Rough figures, taken from calculations and perturbed at random

Calculations on niobium substituting for hafnium neighboring strontium substituting for hafnium (Nb_Hf–Sr_Hf) in monoclinic hafnium oxide with approximate DFT-HSE06 (remark: the host may rearrange around Sr_Hf(0)) yield a binding energy (positive if they attract) (between neutral defects) of 2.76 eV.